Estimated by a model fitted to DFT

HfIr3(100)/KYS2(10-11) junction by estimated r²SCAN+rVV10 (remark: this method failed a lab check: work of separation) → work of separation (WoS) 1.7 J/m2
Ca(110)/Li2S(110) junction by estimated r²SCAN+rVV10 (remark: this method failed a lab check: work of separation) → work of separation (WoS) 0.8 J/m2
Ta(100)/YOF(0001) junction by estimated r²SCAN+rVV10 (remark: this method failed a lab check: work of separation) → work of separation (WoS) 1 J/m2
SrMg(110)/CaAg(010) junction by estimated r²SCAN+rVV10 → work of separation (WoS) 0.9 J/m2
P63mc AlN(0001)A on P42/nmc HfO2(101) by estimated r²SCAN+rVV10 → work of separation (WoS) 2.4 J/m2
P63/mcm Ti5Si3(10-10) on P3121 GaAsO4(01-12) by estimated r²SCAN+rVV10 (remark: this method failed a lab check: work of separation) → work of separation (WoS) 4 J/m2
Pm-3m YAg(111) on P-6m2 MoC(11-20) by estimated r²SCAN+rVV10 → work of separation (WoS) 2.9 J/m2
PtSi(100)/SrSiO3(100) junction by estimated r²SCAN+rVV10 (remark: this method failed a lab check: work of separation) → work of separation (WoS) 1.3 J/m2
TiSb2(112)/TiH2(101) junction by estimated r²SCAN+rVV10 → work of separation (WoS) 1.8 J/m2
LaMg(111)/LiNbO2(0001) junction by estimated r²SCAN+rVV10 (remark: this method failed a lab check: work of separation) → work of separation (WoS) 1.5 J/m2
Tl(0001) on top of N-terminated ε-Fe2N-structured Ta2N(11−21) by estimated r²SCAN+rVV10 (remark: this method has passed no lab check, and failed one on pairs that react) → interfacial cleavage energy 0.9 J/m2
YH2(111)/HoTl(110) junction by estimated r²SCAN+rVV10 → work of separation (WoS) 1.5 J/m2